Crystal, Space group, Functional, Formation energy [eV/atom]
HfZr2Co2Pd2As4, Pm, ML-r2SCAN, -0.80
TiAlAs2, Pnnm, ML-r2SCAN+rVV10, -0.66
Ba3 Ca13 Mg6 Sr2, C2/m, ML-r2SCAN, 0.01
Au1 Cu1 F6, R-3, ML-r2SCAN, -1.40
Ga4 O9 Yb2, P-31m, ML-PBEsol, -2.32
La1 O1 Ru1 Sb1, P4/nmm, ML-r2SCAN, -1.89
Ca3Pd2Cu3Sn, R-3m, ML-r2SCAN, -0.43
C6 Sc8 Zr1, R-3, ML-r2SCAN, -0.65
As1 Ba1 F1 Rh1, P4/nmm, ML-r2SCAN, -2.19
B1 Ti1 V2, Cmcm, ML-r2SCAN, -0.40
Ni3 P6 Ru2 W1, P-3m1, ML-r2SCAN, -0.45
Al16 Ca7 Ga16 La1, I4mm, ML-r2SCAN, -0.34
Pb1 Si1 Y1, Cmcm, ML-r2SCAN, -0.56
Ba2SeTe, R-3m, ML-HSE06, -2.17
Ge2 In4 La3, C2/m, ML-r2SCAN, -0.71
Al1 Cu1 Hg2 S4, I-4, ML-r2SCAN+rVV10, -0.58
Cs1 Hg1 S3 Tm1, Cmcm, ML-HSE06+D3, -1.47
Au6 In2 Zn1, Pmm2, ML-r2SCAN, -0.14
PbHg3Cl8, Pcca, ML-r2SCAN+U+rVV10, -0.96
Mg1 Pr1 Sr2, P4mm, ML-r2SCAN, 0.02
Sr2RhOsO8, P-1, ML-r2SCAN, -1.75
As2 Be1 Sr2, P42/mcm, ML-r2SCAN+rVV10, -1.05
Ba2 O8 Sn2 Ti1, C2/m, ML-r2SCAN, -2.61
Al3 C4 Ti1, Pm-3m, ML-r2SCAN, -0.01